Calculated results with some random noise added

formula & symmetry & system & functional & remark & result \\
\hline
quartz (SiO2) & P3221 & nearest-neighbour pair of one Hf atom in place of a host Si atom and Na at an interstitial site & approximate HSE06 & - & binding energy of the neutral pair 0.63 eV \\
Al2O3 & - & 0 state of mobile interstitial Ge, corundum & approximate r2SCAN & - & migration barrier (within the (0 0 1) plane) 2.35 eV \\
Ga2O3 & C2/m & Be hopping via vacancies, β-phase, on Ga's site, paired with a vacancy of Ga, charge -4 & approximate r2SCAN & The guest and the vacancy have formal charges of one sign, so they may repel, and be kept together only by the definition & migration barrier (along [0 0 1]) 1.84 eV \\
wurtzite GaN & - & Li on Ga's site next to interstitial F & approximate HSE06 & Li_Ga–F_i(+1) can rearrange into a lower defect; Li_Ga–F_i(0) can rearrange into a lower defect; Li_Ga–F_i can rearrange into a lower defect & +1/0 transition level relative to the CBM (downward) 2.3 eV \\
HfZrO4 & Pc & complex of substitutional Sc on the Hf site and substitutional Sr on the Hf site at nearest-neighbour separation, an ordered alloy & approximate HSE06 & the host may rearrange around Sc_Hf–Sr_Hf(+2); the host may rearrange around Sc_Hf–Sr_Hf(+1) & transition level above valence band (+2/+1) 0.06 eV \\
monoclinic HfO2 & - & Sn_Hf substitution beside La at a Hf site & approximate HSE06 & - & energy lowering upon pairing, La_Hf(-1) + Sn_Hf(-2) → La_Hf–Sn_Hf(-3) -0.68 eV \\
monoclinic ZrO2 & - & Si_Zr substitutional defect as a nearest neighbour of Mg on the Zr sublattice & approximate HSE06 & the host may rearrange around Mg_Zr–Si_Zr(0) & E_B (neutral) 0.85 eV \\
Si-I & - & nearest-neighbor pair of an extra, interstitial Ni atom and Ga in place of one Si atom & approximate HSE06 & - & binding energy of the pair in charge state 0 0.47 eV \\
wurtzite AlN & P63mc & Sc on the Al site paired with the N vacancy & approximate HSE06 & - & energy of the +1/0 transition above the valence band top 3.45 eV \\
4H-SiC & P63mc & nearest-neighbour pair of an interstitial O atom and an interstitial F atom & approximate HSE06 & - & neutral complex dissociation energy 1.32 eV \\
GaAs & F-43m & interstitial Al atoms [+3], zinc-blende & approximate HSE06 & - & rate-limiting migration barrier (in all three dimensions) 1.28 eV \\
2H-MoS2 & P63/mmc & O-on-S substitution directly beside the C_S substitutional defect & approximate HSE06 & C_S–O_S(-1) has its parts in two layers & binding energy (positive if they attract) (C_S(-1) + O_S(0) → C_S–O_S(-1)) 0.18 eV \\
InGaZnO4 & P2/m & interstitial F atom next to N at a site normally held by O, an ordered alloy & approximate HSE06 & N_O–F_i can rearrange into a lower defect; F_i can rearrange into a lower defect & fixed-charge binding energy (q = -1) 0.39 eV \\